# Output of a DFT surrogate for known or invented materials

Task: estimate the ML-DFT-r2SCAN result for amorphous Si55Ta32Ti13 oxide (remark: a learned potential made the glass).
Answer: formation energy per atom (ΔEf) -2.94 eV atom⁻¹